Estimates for ideal, clean interfaces

1. film of TiSb2(101) on hexagonal YSi2(10-10): ML-predicted r²SCAN+rVV10 work of separation 1.38 J/m²
2. P4/nmm BaHfN2(001) on I41/amd HfSiO4(110): ML-predicted r²SCAN+rVV10 work of separation 0.56 J/m²
3. film of monoclinic MoO2(10-1) on SrCaSi(001): ML-predicted r²SCAN+rVV10 (remark: this method failed a lab check: work of separation) work of separation 2.04 J/m²
4. film of HfSi2(010) on RbTmO2(10-14): ML-predicted r²SCAN+rVV10 (remark: this method failed a lab check: work of separation) work of separation 1.31 J/m²
5. Co(0001)/Ta2O5(110) stack: ML-predicted r²SCAN+rVV10 (remark: this method failed a lab check: a work of adhesion's change between two substrates) work of separation 1.24 J/m²
6. film of Fe3Al2Si4(001) on HgIn(10-14): ML-predicted r²SCAN+rVV10 work of separation 2.13 J/m²
7. film of PdGa(100) on MgNb2O6(010): ML-predicted r²SCAN+rVV10 (remark: this method failed a lab check: work of separation) work of separation 1.08 J/m²
8. film of RuO2(100) on TlBr(110): ML-predicted r²SCAN+rVV10 (remark: this method failed a lab check: work of separation) work of separation 0.59 J/m²
9. film of LaGa2(10-11) on LaYO3(110): ML-predicted r²SCAN+rVV10 (remark: this method failed a lab check: work of separation) work of separation 1.18 J/m²
10. P63/mmc Zr(10-11) on Pmmn RuB2(001): ML-predicted r²SCAN+rVV10 work of separation 5.12 J/m²
11. Fm-3m Cu(110) on Pm-3m CsPbF3(100): ML-predicted r²SCAN+rVV10 (remark: this method failed a lab check: work of separation) work of separation 0.75 J/m²
12. film of YbIn(110) on Na2PtO2(010): ML-predicted r²SCAN+rVV10 (remark: this method failed a lab check: work of separation) work of separation 1.34 J/m²
13. film of Ta2N(11-2-1) on WS2(0001): ML-predicted r²SCAN+rVV10 (remark: this method failed a lab check: work of separation) work of separation 1.21 J/m²
14. Fe(110) on VSi2(11−21) (C40 structure): ML-predicted r²SCAN+rVV10 (remark: this method has passed no lab check, and failed one on pairs that react) work of separation 4.28 J/m²
15. film of TiSb2(101) on MgF2(110): ML-predicted r²SCAN+rVV10 (remark: this method failed a lab check: work of separation) work of separation 0.51 J/m²
16. film of Ti(0001) on YGe3(001): ML-predicted r²SCAN+rVV10 work of separation 3.45 J/m²
17. P4/mcc NbTe4(110) on P4/mmm NbIr(100): ML-predicted r²SCAN+rVV10 work of separation 2.46 J/m²
18. film of Y3Ge5(001) on YGe3(010): ML-predicted r²SCAN+rVV10 work of separation 2.25 J/m²
19. film of HfN(100) on Si(100): ML-predicted r²SCAN+rVV10 (remark: this method failed a lab check: work of separation) work of separation 2.45 J/m²
20. I-42d MgGeP2(110) on F-43m AlP(110): ML-predicted r²SCAN+rVV10 work of separation 2 J/m²
21. Fm-3m K2Te(111) on P3121 GaAsO4(0001): ML-predicted r²SCAN+rVV10 work of separation 1.08 J/m²
22. Pm-3m SrTl(100) on Imm2 Cu2GeTe3(010): ML-predicted r²SCAN+rVV10 work of separation 1.53 J/m²
23. film of V(100) on Pr2O2Te(103): ML-predicted r²SCAN+rVV10 (remark: this method failed a lab check: work of separation) work of separation 1.88 J/m²
24. film of Nb3Te4(10-10) on Hf5Te4(100): ML-predicted r²SCAN+rVV10 work of separation 1.53 J/m²